# Machine-learning estimates for real and hypothetical materials (not simulated directly)

ML-r2SCAN gives NaO12P3Zr2 in Cm, #8 an effective mass of holes of 4.3 m_0.
ML-r2SCAN+rVV10 predicts that Rb2AgAuCl6 in I4/mmm has an effective mass of holes of 0.36 m_0.